Machine-learning estimates, not calculations

| Crystal | Functional | Remark | Result |
|---|---|---|---|
| Al(001) on Na2O(111) (antifluorite structure) | ML-r²SCAN+rVV10 | this method failed a lab check: a work of adhesion's change between two substrates | work of separation (WoS) 0.43 J/m² |
| orthorhombic YSi (010) with a bcc W (110) overlayer | ML-r²SCAN+rVV10 | - | work of interfacial separation 2.72 J/m² |
| interface between Ce (001) and α-MoB-structured WB (110) | ML-r²SCAN+rVV10 | this method has passed no lab check, and failed one on pairs that react | work of separation (WoS) 3.38 J/m² |
| Cmcm HfSi2(010) on P21/c Sr2B2O5(001) | ML-r²SCAN+rVV10 | this method failed a lab check: work of separation | work of interfacial separation 1.17 J/m² |